- Fe–Ga–B glass (55 at.% Fe, 13 at.% Ga and 32 at.% B): ML-DFT (r2SCAN) (remark: a learned potential made the glass) energy of formation ΔEf 0.00 eV atom⁻¹
- amorphous Zr43Hf39Si18 oxide: ML-r²SCAN+rVV10 (remark: a learned potential made the glass) energy of formation ΔEf -3.55 eV atom⁻¹
- amorphous SiMgNaOx (Si:Mg:Na = 65:18:17): ML-r²SCAN+rVV10 (remark: a learned potential made the glass) energy of formation ΔEf -2.90 eV atom⁻¹
- amorphous Ni–B–N–H (26 at.% Ni, 27 at.% B, 36 at.% N and 11 at.% H, 2.895 g/cm3): ML-r²SCAN+rVV10 (remark: a learned potential made the glass) energy of formation ΔEf -0.33 eV atom⁻¹
- amorphous W-In-O (cation ratio W:In = 76:24): ML-r²SCAN+rVV10 (remark: a learned potential made the glass) energy of formation ΔEf -2.18 eV atom⁻¹
- amorphous Si0.138C0.793N0.069:H (13 at.% H, 2.179 g/cm3): ML-r²SCAN+rVV10 (remark: a learned potential made the glass) energy of formation ΔEf 0.29 eV atom⁻¹
- amorphous Hf48Nb19Co18Al15 oxide: ML-r²SCAN+rVV10 (remark: a learned potential made the glass) energy of formation ΔEf -3.23 eV atom⁻¹
- amorphous TaSiZrOx (Ta:Si:Zr = 74:17:9): ML-r²SCAN+rVV10 (remark: a learned potential made the glass) energy of formation ΔEf -3.06 eV atom⁻¹
- amorphous Sn–Si–As–Te (23 at.% Sn, 34 at.% Si, 19 at.% As and 24 at.% Te): ML-r²SCAN+rVV10 (remark: a learned potential made the glass) energy of formation ΔEf 0.03 eV atom⁻¹
- amorphous HfBaOx (Hf:Ba = 59:41): ML-r²SCAN+rVV10 (remark: a learned potential made the glass) energy of formation ΔEf -3.55 eV atom⁻¹
- amorphous Al-Sc-O-N (cation ratio Al:Sc = 98:2, N/(N+O) = 0.24): ML-r²SCAN+rVV10 (remark: a learned potential made the glass) energy of formation ΔEf -2.74 eV atom⁻¹
- Ni–Al–Si–B glass (58 at.% Ni, 26 at.% Al, 8 at.% Si and 8 at.% B): ML-DFT (r2SCAN) (remark: a learned potential made the glass) energy of formation ΔEf -0.39 eV atom⁻¹
- TaTi glass (atomic ratio Ta:Ti = 70:30): ML-DFT (r2SCAN) (remark: a learned potential made the glass) energy of formation ΔEf 0.16 eV atom⁻¹
- amorphous Ga–Ge–Si–Te (25 at.% Ga, 34 at.% Ge, 9 at.% Si and 32 at.% Te): ML-r²SCAN+rVV10 (remark: a learned potential made the glass) energy of formation ΔEf -0.03 eV atom⁻¹
- amorphous SiZnGeOx (Si:Zn:Ge = 42:36:22): ML-r²SCAN+rVV10 (remark: a learned potential made the glass) energy of formation ΔEf -2.26 eV atom⁻¹
- amorphous HfLaSrZrOx (Hf:La:Sr:Zr = 41:22:21:16): ML-r²SCAN+rVV10 (remark: a learned potential made the glass) energy of formation ΔEf -3.66 eV atom⁻¹